crystal	symmetry	method	result
SbAl(BO3)2	R32	ML-r²SCAN	C13 64 GPa
Sc4Ni3Ti16	P4/mmm	ML-r²SCAN	product of resistivity and mean free path 24.4 ×10⁻¹⁶ Ω m²
Sr2MnO4	I4/mmm	ML-r2SCAN+U	average phonon frequency 315 cm-1
Mg7Cu5Si4NiO22	P-1	ML-r2SCAN+U	average sound speed v_avg 4.62 km s⁻¹